Output of a DFT surrogate.

We ran ML-r²SCAN+rVV10 with HSE06 band edges on the TiCoSb(110)/BaI₂(101) heterojunction and found that its valence band offset (TiCoSb relative to BaI₂) is 2.05 eV.

When the hexagonal CdS(101̄0)/Te₂O₅(001) heterojunction is calculated with ML-r²SCAN+rVV10 with HSE06 band edges, the valence band offset (CdS relative to Te₂O₅) is 1.85 eV.

We ran ML-r²SCAN+rVV10 with HSE06 band edges on Pnma GeS(001) on Cmc21 Ag5SbS4(010) and found that its valence band offset (GeS relative to Ag₅SbS₄) is 0.77 eV.

We ran ML-r²SCAN+rVV10 with HSE06 band edges on the Li₂S(111)/cubic BN(110) heterojunction and found that its valence band offset (Li₂S relative to BN) is 2.46 eV.

We ran ML-r²SCAN+rVV10 with HSE06 band edges on the MgSe(100)/La₂Hf₂O₇(110) heterojunction and found that its valence band offset (MgSe relative to La₂Hf₂O₇) is 2.23 eV.

When R-3m Ba3As2O8(01-12) on P63mc GaN(10-10) is calculated with ML-r²SCAN+rVV10 with HSE06 band edges, the valence band offset (Ba₃As₂O₈ relative to GaN) is -1.99 eV.

When I4mm Pb2ZrTiO6(100) [perovskite (110)] on I4/mmm Na2HgO2(001), fit 2 is calculated with ML-r²SCAN+rVV10 with HSE06 band edges, the valence band offset (Pb₂ZrTiO₆ relative to Na₂HgO₂) is 0.12 eV.

When the RbLaSe₂(0001)/BaSe₃(100) heterojunction is calculated with ML-r²SCAN+rVV10 with HSE06 band edges, the valence band offset (RbLaSe₂ relative to BaSe₃) is 1.25 eV.

We ran ML-r²SCAN+rVV10 with HSE06 band edges on F-43m AlSb(110) on P4/ncc Sr3SiO5(101) and found that its valence band offset (AlSb relative to Sr₃SiO₅) is 2.81 eV.

When the NdN(100)/cubic C(110) heterojunction, lattice match 4 is calculated with ML-r²SCAN+rVV10 with HSE06 band edges (remark: 4f levels left out), the valence band offset (NdN relative to C) is 1.48 eV.

When the MgSe(100)/AlInP₂(100) [zincblende (110)] heterojunction is calculated with ML-r²SCAN+rVV10 with HSE06 band edges, the valence band offset (MgSe relative to AlInP₂) is -0.84 eV.

When the WS₂(0001)/Si(111) heterojunction is calculated with ML-r²SCAN+rVV10 with HSE06 band edges, the valence band offset (WS₂ relative to Si) is -0.09 eV.

When the tetragonal ZrO₂(101)/Rb₂PtS₂(013) heterojunction, lattice match 3 is calculated with ML-r²SCAN+rVV10 with HSE06 band edges, the valence band offset (ZrO₂ relative to Rb₂PtS₂) is -3.02 eV.

We ran ML-r²SCAN+rVV10 with HSE06 band edges on the tetragonal GeO₂(110)/cubic LaAlO₃(110) heterojunction and found that its valence band offset (GeO₂ relative to LaAlO₃) is -0.01 eV.

When the InP(110)/SnF₃(111) heterojunction is calculated with ML-r²SCAN+rVV10 with HSE06 band edges, the valence band offset (InP relative to SnF₃) is 1.90 eV.

We ran ML-r²SCAN+rVV10 with HSE06 band edges on P63/mmc Sc2O2S(0001) on I-42d AgGaSe2(101) and found that its valence band offset (Sc₂O₂S relative to AgGaSe₂) is -0.73 eV.

We ran ML-r²SCAN+rVV10 with HSE06 band edges on the MgCl₂(0001)/Ar(100) heterojunction and found that its valence band offset (MgCl₂ relative to Ar) is 2.06 eV.

We ran ML-r²SCAN+rVV10 with HSE06 band edges on the LuNbO₄(010)/CdTe(110) heterojunction and found that its valence band offset (LuNbO₄ relative to CdTe) is -3.01 eV.

We ran ML-r²SCAN+rVV10 with HSE06 band edges on the SrN₂O₆(100)/PtS(101) heterojunction and found that its valence band offset (SrN₂O₆ relative to PtS) is -3.88 eV.

We ran ML-r²SCAN+rVV10 with HSE06 band edges on the K₂O(111)/tetragonal SrZrO₃(110) heterojunction, lattice match 2 and found that its valence band offset (K₂O relative to SrZrO₃) is 3.12 eV.

We ran ML-r²SCAN+rVV10 with HSE06 band edges on the InGaSb₂(100) [zincblende (110)]/GdScO₃(100) heterojunction (remark: 4f levels left out) and found that its valence band offset (InGaSb₂ relative to GdScO₃) is 3.35 eV.

We ran ML-r²SCAN+rVV10 with HSE06 band edges on the AlInN₂(100) [wurtzite (11-20)]/rock-salt FeN(100) heterojunction and found that its valence band offset (AlInN₂ relative to FeN) is -1.00 eV.

We ran ML-r²SCAN+rVV10 with HSE06 band edges on the Bi₂Al₄O₉(010)/La₂Hf₂O₇(110) heterojunction and found that its valence band offset (Bi₂Al₄O₉ relative to La₂Hf₂O₇) is 0.14 eV.

When the SrGa₄O₇(100)/RbLaSe₂(101̄4) heterojunction is calculated with ML-r²SCAN+rVV10 with HSE06 band edges, the valence band offset (SrGa₄O₇ relative to RbLaSe₂) is -1.71 eV.

We ran ML-r²SCAN+rVV10 with HSE06 band edges on the MgTe₂(100)/InGaAs₂(001) [zincblende (100)] heterojunction and found that its valence band offset (MgTe₂ relative to InGaAs₂) is -0.48 eV.

We ran ML-r²SCAN+rVV10 with HSE06 band edges on the GaP(100)/ZnSe(110) heterojunction and found that its valence band offset (GaP relative to ZnSe) is 0.30 eV.

We ran ML-r²SCAN+rVV10 with HSE06 band edges on the CaO(100)/GeS(001) heterojunction and found that its valence band offset (CaO relative to GeS) is -1.75 eV.

We ran ML-r²SCAN+rVV10 with HSE06 band edges on the PtGeSe(010)/Li₂S(110) heterojunction and found that its valence band offset (PtGeSe relative to Li₂S) is 1.10 eV.

When the Zn₂SiO₄(112̄0)/ZnSe(110) heterojunction is calculated with ML-r²SCAN+rVV10 with HSE06 band edges, the valence band offset (Zn₂SiO₄ relative to ZnSe) is -2.22 eV.

When the KN₃(001)/GeSb₂Te₄(0001) heterojunction is calculated with ML-r²SCAN+rVV10 with HSE06 band edges, the valence band offset (KN₃ relative to GeSb₂Te₄) is -2.08 eV.

We ran ML-r²SCAN+rVV10 with HSE06 band edges on the Cu₂MgSiS₄(010)/Xe(110) heterojunction and found that its valence band offset (Cu₂MgSiS₄ relative to Xe) is 2.26 eV.

We ran ML-r²SCAN+rVV10 with HSE06 band edges on P42/mnm MgF2(101) on P21 Te2O5(10-1), fit 3 and found that its valence band offset (MgF₂ relative to Te₂O₅) is -2.27 eV.